Estimates for ideal, clean interfaces

ML-predicted r²SCAN+rVV10 predicts that P-421c Pd4Se(001) on Cmcm HfGe2(010) has a W_sep of 3.9 J/m^2.